Surrogate-model predictions

## zinc-blende GaAs, nearest-neighbor pair of carbon on the arsenic site and substitutional bromine on the arsenic sublattice
ML-predicted HSE06 results
association energy for Br_As(0) + C_As(-1) → Br_As–C_As(-1): 0.24 eV

## cubic Sc2O3, Ag_Sc-Ta_Sc complex
ML-HSE06 results
remark: shallow levels aren't counted
transition level above valence band (+1/0): 1.46 eV

## cubic CeO2, La_Ce-La_Ce pair
surrogate HSE06 results
binding energy (positive if they attract) (between neutral defects): 0.83 eV

## β-Ga2O3, single Si atom replacing Ga as a nearest neighbour of Fe at an interstitial site
estimated HSE06 results
remark: shallow levels aren't counted
+3/+2 transition level relative to the CBM (downward): 2.37 eV

## HfZrO4 in Pc, Fe-on-Zr substitution in the first coordination shell of S at a site normally held by O, an ordered alloy
ML-HSE06 results
remark: shallow levels aren't counted
distance of the -1/-2 level below the conduction band: 2.35 eV

## germanium, Zn replacing a Ge atom paired with a H interstitial
ML-predicted HSE06 results
neutral complex dissociation energy: 1.77 eV

## 3C-SiC in F-43m, Fe at an interstitial site directly beside the O-on-C substitution
estimated HSE06 results
remark: shallow levels aren't counted
transition level above valence band (+3/+2): 0.23 eV

## beta-Si3N4, one Ti atom in place of a host Si atom next to the Re-on-Si substitution
surrogate HSE06 results
binding energy evaluated at mid-gap: 0.44 eV